Surrogate-model predictions

The Al_In-Ti_In pair in zinc-blende InP was studied in estimated HSE06, where its binding energy for E_F pinned at the valence band's top equals -0.05 eV.
Fe(Al) diffusing via V(Al), q = -2 in α-Al2O3 was studied in ML-estimated r2SCAN, where its long-range migration barrier equals 2.48 eV.
The H_i-H_i pair in cubic Y2O3 in Ia-3 was studied in ML-predicted HSE06 (remark: shallow levels aren't counted), where its transition level above valence band (0/-2) equals 4.08 eV.
The nearest-neighbour configuration of W occupying one Hf site and the Na_i defect in HfO2 in Pca21 was studied in ML-estimated HSE06 (remark: shallow levels aren't counted), where its transition level above valence band (+1/0) equals 4.57 eV.
N occupying one O site as a nearest neighbour of an interstitial N atom in alpha-quartz SiO2 in P3221 was studied in ML-estimated HSE06, where its complex binding energy, N_O(+1) + N_i(+1) → N_O–N_i(+2) equals 2.17 eV.
Within ML-estimated HSE06, F substituting for C next to a P_C substitution in C in Fd-3m is found to have a binding energy (positive if they attract) (between neutral defects) of 4.84 eV.
The Ag_Ga substitutional defect in the first coordination shell of interstitial Cu in zinc-blende GaAs was studied in surrogate HSE06 (remark: shallow levels aren't counted), where its CBM-referenced depth of ε(0/-1) equals 1.06 eV.
A complex of a single C vacancy and the Ru-on-Si substitution at nearest-neighbour separation in 4H-SiC was studied in ML-estimated HSE06, where its binding energy (positive if they attract) (between neutral defects) equals 3.09 eV.
Vacancy-mediated As_O (V_O partner) with charge +3 in garnet Y3Al5O12 was studied in ML-predicted HSE06, where its energy barrier for diffusion (excluding formation) equals 2.01 eV.
Within ML-HSE06, a vacancy of Zr next to interstitial N in monoclinic ZrO2 is found to have a reaction energy gain for v_Zr(-4) + N_i(-1) → v_Zr–N_i(-5) of 0.08 eV.
The nearest-neighbour pair of the O_i defect and the Sr_Be substitutional defect in wurtzite BeO was studied in estimated HSE06, where its binding energy associated with Sr_Be(+1) + O_i(+1) → Sr_Be–O_i(+2) equals 1.14 eV.
The nearest-neighbour configuration of Ca at a site normally held by Hf and the Ti_Hf substitutional defect in Hf0.5Zr0.5O2 in hafnia's polar orthorhombic form, with Hf and Zr in alternate (001) planes was studied in surrogate HSE06, where its energy gain upon Ca_Hf(-2) + Ti_Hf(-1) → Ca_Hf–Ti_Hf(-3) equals -0.22 eV.